compound	space group	system	theory	remark	result
interface of LaSc0.5Al0.5O3 with Sr0.5Ca0.5Sn0.25Ti0.75O3, pseudomorphic on KTaO3(001)	-	-	an ML model of a dielectric-dependent hybrid + SOC	this method failed a lab check	valence band step from the second layer to the first layer 0.0 eV
CaBiGaTiO6	R3	-	ML-r2SCAN+U	-	predicted band gap 3.4 eV
monolayer SnSe2 on ZrSiTe	-	-	ML-r2SCAN+rVV10	-	unrelaxed work of separation W_sep 0.3 J m⁻²
interface of LaSc0.25Al0.75O3 with AgSbO3, pseudomorphic on NdScO3(001)	-	-	an ML model of a dielectric-dependent hybrid + SOC	this method failed a lab check	conduction band step from the first layer to the second layer -4.0 eV
interface of In0.1875Al0.0625Ga0.75As with In0.25Al0.3125Ga0.4375As0.75P0.25, pseudomorphic on AlAs0.8125P0.1875(001)	-	-	ML-HSE06 + SOC	this method failed a lab check	conduction band step from the first layer to the second layer 0.3 eV
fcc Rh(111) on tetragonal Y2Ge2O7(001)	-	-	ML-r2SCAN+rVV10 with HSE06 band edges	this method failed a lab check	Ec − EF at the interface 1.9 eV
Zr3Co on 4H-SiC(0001)	-	-	ML-r2SCAN with HSE06 band edges	this method failed a lab check	Ec − EF at the interface 1.0 eV
amorphous Zr69Hf18Si13 oxide	-	-	ML-r2SCAN+rVV10	a learned potential made the glass	energy of formation -3.6 eV/atom
melt-quenched amorphous As0.12Te0.27Se0.61	-	-	ML-r2SCAN with HSE06's shift	a learned potential made the glass; this method failed a lab check	predicted Tauc-plot optical bandgap 1.0 eV
Si4C3	I213, No. 199	-	ML-DFT (r2SCAN)	-	B0 176 GPa
BiOF	Pmma	Sn on Bi's site	ML-hybrid DFT (HSE06)	further charges may be stable	(0/-1) charge transition level above the VBM 2.2 eV
melt-quenched amorphous Zn0.38In0.36Sn0.26Ox	-	-	ML-DFT (r2SCAN)	a learned potential made the glass	εs 15
RuNaI2F4	P4/nbm, No. 125	-	ML-hybrid DFT (HSE06)	-	predicted band gap 0.7 eV
HfRb3	C2/m, No. 12	-	ML-DFT (r2SCAN)	-	E_f 0.2 eV/atom
1T'-MoTe2(001) on rhombohedral KNdTe2(0001)	-	-	ML-r2SCAN+rVV10 with HSE06 band edges	this method failed a lab check; 4f levels left out	Ec − EF at the interface 1.9 eV
Mg2CaTeO6	R3, No. 146	-	ML-DFT (r2SCAN)	-	high-frequency relative permittivity 3.3
LaAlO3	Pm-3m	(211) surface	ML-DFT (r2SCAN)	-	ionization potential 6.5 eV
melt-quenched amorphous Sc0.84Hf0.09Ti0.07O1.58	-	-	ML-DFT (r2SCAN)	a learned potential made the glass	εs 21
Sm2Te5	Cmcm, No. 63	-	ML-hybrid DFT (HSE06)	4f levels left out	predicted band gap 0.0 eV
Ni3VMg2Sb3	Cc, No. 9	point defect O_Sb	ML-r2SCAN with HSE06 band edges	further charges may be stable	(+1/0) charge transition level above the VBM 0.2 eV
P42/mnm IrO2(100) on P41212 MgAs4(100)	-	-	ML-r2SCAN+rVV10	this method failed a lab check	work per unit area to separate the interface into two free surfaces 1.9 J m⁻²
melt-quenched amorphous Sr0.69Si0.31O1.31	-	-	ML-DFT (r2SCAN)	a learned potential made the glass	ΔEf -3.1 eV/atom
Al2SrO4	P21/m, No. 11	-	ML-r2SCAN+U and HSE06	-	high-frequency relative permittivity 3.0
ZnLa2BaSe5	I4/mcm, No. 140	point defect Y_Ba	ML-hybrid DFT (HSE06)	further charges may be stable	(+1/0) charge transition level above the VBM 1.8 eV